About these data: all values are estimated by a machine-learned model of the named method and are neither calculated nor measured. Some random noise has been added.

For reference, the ML-HSE06 hybrid DFT complex binding energy for neutral pair from neutral constituents (positive = bound) for an Al$_{\mathrm{Ga}}$-Co$_{\mathrm{Ga}}$ pair in monoclinic gallium oxide is 0.57 eV.
In this work, the interstitial trapping energy for the Au_i defect bound to a vacancy whose nearest neighbours include one Zn in elemental silicon (remark: all defects neutral) at the ML-HSE06 hybrid DFT level is 5.2 eV.
For the interstitial trapping energy of the SeV complex in Ge (germanium) after capturing the ruthenium interstitial (remark: all defects neutral), ML-HSE06 hybrid DFT yields 3.45 eV.
The short answer is that the ML-HSE06 hybrid DFT association energy (isolated defects minus complex) for neutral pair from neutral constituents for the C_Ce–Sb_O center in ceria (CeO2) (Fm-3m) is about 8.05 eV.
Checked the ML-HSE06 hybrid DFT interstitial trapping energy for the complex formed when interstitial chlorine joins a vacant site bordered by four As in substitutional positions in diamond-cubic Ge (remark: all defects neutral) and got 1.39 eV.
If you need the binding energy Eb (energy cost of separating the pair) for neutral defects for a complex of a Se-on-As substitution and an interstitial Au atom in zinc-blende AlAs, ML-HSE06 hybrid DFT gives about 0.79 eV.
The predicted work of separation (relaxed, with the impurity staying on whichever surface gives the lower energy) for the NiAl(110)/Mn5Si3-type Ti₅Si₃(101̄0) boundary decorated with sulfur impurities at 1.3e15 cm⁻² (remark: this method has passed no lab check, and failed one on pairs that react), using ML-r²SCAN+rVV10, is 2.32 J m⁻².
Question: For the Pd–Se complex (Pd_Hf–Se_O) in ordered Hf₀.₅Zr₀.₅O₂ (Pc, compositionally ordered alloy), what is the E_bind (energy cost of separating the pair) for neutral defects in ML-HSE06 hybrid DFT? Answer: about 2.74 eV.
If you need the work of separation for the Al(111)-on-wurtzite-type AlN(101̄0) interface carrying 3.2 atoms/nm² of boron (remark: not checked against measurements), ML-r2SCAN meta-GGA gives about 2.1 J m⁻².
Our ML-HSE06 hybrid DFT estimate of the E_bind (energy cost of separating the pair) for neutral pair from neutral constituents for a complex of interstitial Zn and interstitial S in zinc blende SiGe (alloy in an ordered configuration) is about 1.01 eV.
Applied to an overlayer of Au(001) on V-terminated aluminium diboride-type VB₂(0001) with carbon at a dose of 6.5e14 cm^-2 at the buried interface (remark: not checked against measurements), ML-r2SCAN meta-GGA gives the interfacial work of separation as 2.0 J m⁻².
In the case of an extra zinc atom between lattice sites at the buried interface of YPt₂ (relaxed from COD 2310882)-covered Si(110) (remark: an idealized interface), the segregation energy (energy change on moving the dopant from inside the semiconductor to its most stable interface site) from ML-r2SCAN meta-GGA is -1.08 eV.
With ML-r²SCAN+rVV10, the relaxed separation energy per unit area for the Pb(111)/B-terminated aluminium diboride-type VB₂(0001) interface with 5.8 atoms/nm² of oxygen (remark: this method has passed no lab check, and failed one on pairs that react) is 1.38 J m⁻².
For the binding energy (positive if they attract) (between neutral defects) of boron at the indium position paired with vanadium at the indium position in bixbyite In2O3, ML-HSE06 hybrid DFT yields about 0.95 eV.
